Learned estimates of DFT results for materials that may not exist.

## GaAs/In0.125Ga0.875As0.25P0.75 on GaAs0.875P0.125(001)
ML-HSE06 with spin–orbit coupling results
remark: this method failed a lab check
electron barrier from GaAs into In$_{0.125}$Ga$_{0.875}$As$_{0.25}$P$_{0.75}$: 0.23 eV

## MgScZrN$_3$ in Imm2, orthorhombic, (010) surface plane
ML-r²SCAN results
ionization potential: 3.99 eV

## melt-quenched amorphous 36.7La$_2$O$_3$-30Al$_2$O$_3$-25HfO$_2$-8.3TiO$_2$ (mol%)
ML-r²SCAN results
remark: a learned potential made the glass
low-frequency dielectric constant: 18.3

## Sr$_2$Au$_6$ScAl in C2/m, monoclinic
ML-r²SCAN results
predicted band gap: 0.00 eV

## La2CrC2 in C2/m
ML-r²SCAN results
intraband plasma frequency: 1.73 eV

## YPdSi in P-6m2
ML-r²SCAN results
bulk modulus: 111 GPa

## Ba$_8$Ca$_2$Mg in C2/m, monoclinic
ML-r²SCAN results
enthalpy of formation: 0.02 eV/atom

## Ho$_2$O$_2$Se(01-11) (P-3m1) on Cu$_3$NbS$_4$(110) (P-43m)
ML-r²SCAN+rVV10 with HSE06 band edges results
remark: 4f levels left out
hole barrier from Ho$_2$O$_2$Se into Cu$_3$NbS$_4$: 0.18 eV